Estimates, from a fitted model

# ML-estimated thermal conductivity [W/(m K)]; ML-estimated Debye temperature Θ_D [kelvin]
ZnH2Se5W: 2.1 168
Sr-Tm-Yb compound Sr2Tm2Yb: 11 138
Ba(KO)2: 2.0 274
KAg5Te3: 0.21 137
Ca2HgP2 (calcium mercury phosphide): 1.9 279
Zr-W compound ZrW: 34 276
K2HfHF7: 1.0 251
BaSrBiSe3F: 0.67 202